compound	space group	functional	result
RhAlAgZn	F-43m	ML-r²SCAN	imaginary part of the interband dielectric function at 0.75 eV 17
Zr$_{2}$TaCu	P4/mmm, #123	ML-r²SCAN	reflectance at a wavelength of 650 nm 62 %
Ba2Ga3Zn4Sn	P-4m2	ML-r²SCAN	electronic DOS g(E$_{F}$) 0.41 per eV per atom
SnLa$_{2}$SbPo$_{2}$	P$\bar{3}$m1, #164	ML-r2SCAN+rVV10	electronic DOS g(E$_{F}$) 0.53 per eV per atom
La$_{12}$TiCo$_{6}$	Cm, #8	ML-r²SCAN	cohesion energy 4.2 eV/atom
Ga2H3O3AsPb	R-3	ML-r2SCAN+rVV10	energy distance from the lowest conduction band to the next 0.6 eV
Zr$_{5}$H$_{3}$CuN$_{5}$O$_{2}$	C2/c, #15	ML-r2SCAN+rVV10	predicted volume deformation potential of the minimum direct band gap 1.1 eV
FeGaMnO$_{6}$	P$\bar{3}$1c, #163	ML-r2SCAN+U	volume per atom 9.5 Å^3/atom